Learned estimates of DFT results (not simulated directly):

Calculations on LiMn7Ga40Rh32 (space group Fmmm) with ML-r²SCAN yield a predicted band gap of 0.0 eV.
Calculations on trigonal InRh2 (space group P-3m1, trigonal) with ML-r2SCAN+D4 yield a predicted band gap of 0.0 eV.
Calculations on orthorhombic BiScZr6 (space group Amm2, orthorhombic) with ML-r²SCAN yield a predicted band gap of 0.0 eV.
With ML-r²SCAN, we obtain for hexagonal Ga3CuZr5 (space group P63/mcm, hexagonal) a predicted band gap of 0.0 eV.
With ML-r2SCAN+rVV10, we obtain for Ca2InSbS5 (space group Cmc21) a predicted band gap of 1.4 eV.
Calculations on orthorhombic Cu5Zn3Sb3Te9S4 (space group Pmmm, orthorhombic) with ML-r2SCAN+rVV10 yield a predicted band gap of 0.0 eV.
With ML-r2SCAN+rVV10, we obtain for monoclinic Sn3V3Al3Th2KO8 (space group Pm, monoclinic) a predicted band gap of 0.0 eV.
With ML-r2SCAN+rVV10, we obtain for monoclinic SnCrAuTe5 (space group P21/m, monoclinic) a predicted band gap of 0.0 eV.